Output of a DFT surrogate for materials that may not exist:

the β-silver(I) selenide(1 0 2) surface was studied in ML-r2SCAN+rVV10, where its surface energy equals 0.6 J/m2.

Within ML-r²SCAN, the C₈H₅BrN₄(1 1 0) surface (No. 14) is found to have a surface energy of 0.1 J/m2.

Within ML-r²SCAN, the (130) surface of Zr4PdAu (Cmmm) is found to have a surface energy of 1.7 J/m2.

Within ML-r²SCAN, the FeCoB(1 2 1) surface (No. 46) is found to have a surface energy of 2.7 J/m2.